A fitted model's guesses.

Formula; Symmetry; Case; Functional; Remark; Result
BeCN2; I-42d; Li incorporated on the Be sublattice; ML-DD-RSH-CAM; further charges may be stable; acceptor ionization energy (0/-) 1.6 eV
Os (10-10)–1L-BiOI interface; -; -; ML-r2SCAN+rVV10; -; unrelaxed W_sep 0.8 J/m^2
Y5MgIn4; P4/mmm; -; ML-r2SCAN; -; formation energy -0.5 eV per atom
Ba0.5Pb0.5TiO3/LaAlO3 on CaZr0.75Hf0.25O3(001); -; -; an ML model of a dielectric-dependent hybrid with spin–orbit coupling; this method failed a lab check; barrier height for holes going from Ba0.5Pb0.5TiO3 to LaAlO3 0.8 eV
P12H24I2N6Se3Zn; R3; -; ML-HSE06; -; predicted bandgap 3.9 eV
SrB2C14; Cmm2; -; ML-r2SCAN, quasi-harmonic to first order; -; average linear CTE at 300 K (r2SCAN) 2 ×10⁻⁶ K⁻¹
Ir (100)–1L-phosphorene interface; -; -; ML-r2SCAN+rVV10 with HSE06 band edges; this method failed a lab check; n-type Schottky barrier height 0.3 eV
MgAg4Al2; I-4m2; -; ML-r2SCAN; -; formation energy -0.1 eV per atom
(113) MgPdCu6 surface; P4/mmm; -; ML-r2SCAN; -; specific surface energy 1.5 J/m^2
Sc2NpTiS5; Cmc2_1; -; ML-r2SCAN+rVV10; -; formation energy -2.0 eV per atom
Ti2Ni2InBi; I-42d; Al incorporated on the In sublattice, growth conditions most conducive to defect formation; ML-r2SCAN+rVV10 with HSE06 band edges; further charges may be stable; defect formation energy E^f for a mid-gap Fermi level 0.3 eV
NbSe2 (0001)/Al4CO4 (110) contact; -; -; ML-r2SCAN+rVV10 with HSE06 band edges; this method failed a lab check; n-type Schottky barrier height 3.4 eV
Hf2Nb2SnBSb2Mo4; P-3m1; -; ML-r2SCAN; -; ρ(300 K) 61 μΩ-cm
MnO2; P42/mnm; neutral Mn vacancy, Mn-rich; ML-r2SCAN+U; -; formation enthalpy 10.6 eV
amorphous Zr0.8Si0.2O2/1L-MoS2 heterojunction; -; -; ML-r2SCAN with hybrid band edges; "a learned potential made the glass; this method failed a lab check"; barrier height for electrons going from MoS2 to Zr0.8Si0.2O2 2.0 eV
ZrTa2Ir2; Immm; (103) surface; ML-r2SCAN+rVV10; -; work function 4.2 eV